Estimated by a model fitted to DFT

Formula & Symmetry & System & Theory & Remark & Result \\
\hline
h-boron nitride & P63/mmc & Li(B)-Sn(B) & ML-predicted HSE06 hybrid DFT & - & binding energy (positive if they attract) (Li_B(0) + Sn_B(+1) → Li_B–Sn_B(+1)) 1.85 eV \\
α-alumina & R-3c & Cd(Al)-V(Al) & surrogate HSE06 hybrid DFT & - & binding energy (positive if they attract) (Cd_Al(0) + v_Al(+1) → Cd_Al–v_Al(+1)) 0.89 eV \\
wurtzite gallium nitride & - & C(Ga)-Ga(i) & ML-HSE06 hybrid DFT & - & binding energy (positive if they attract) (Fermi level at mid-gap) 2.47 eV \\
tin monoxide (SnO) & P4/nmm & zirconium hopping between interstitial positions, tetragonal, +4 charge state & ML-estimated HSE06 hybrid DFT & - & migration barrier 1.26 eV \\
ordered Hf0.5Zr0.5O2 & Pc & Al(Zr)-V(Zr), ordered alloy phase & ML-HSE06 hybrid DFT & shallow levels aren't counted & transition level above valence band (-1/-3) 1.84 eV \\
β-gallium oxide & - & Hf(Ga)-Na(Ga) & surrogate HSE06 hybrid DFT & - & binding energy (positive if they attract) (Hf_Ga(+1) + Na_Ga(0) → Hf_Ga–Na_Ga(+1)) 0.29 eV \\
ferroelectric orthorhombic hafnium oxide & - & As(O)-B(Hf) & ML-estimated HSE06 hybrid DFT & - & binding energy (positive if they attract) (As_O(+3) + B_Hf(-1) → As_O–B_Hf(+2)) 3.76 eV \\
4H-silicon carbide & P63mc & Bi(C)-Ga(Si) & surrogate HSE06 hybrid DFT & shallow levels aren't counted & transition level below conduction band (+2/+1) 3.1 eV \\
diamond cubic silicon & Fd-3m & C(i)-Cl(i) & ML-estimated HSE06 hybrid DFT & shallow levels aren't counted & transition level above valence band (+1/0) 0.46 eV \\
germanium dioxide (GeO2) & P3121 & tungsten hopping between interstitial positions, α-quartz, +6 charge state & ML-predicted r2SCAN meta-GGA & - & migration barrier 1.8 eV \\
scandium oxide (Sc2O3) & Ia-3 & tantalum hopping between interstitial positions, bixbyite, +5 charge state & estimated r2SCAN meta-GGA & - & migration barrier 2.33 eV \\
molybdenite (molybdenum disulfide) & P63/mmc & Ta(Mo)-Ta(Mo) & ML-predicted HSE06 hybrid DFT & - & binding energy (positive if they attract) (Ta_Mo(-1) + Ta_Mo(-1) + h⁺ → Ta_Mo–Ta_Mo(-1)) -0.18 eV \\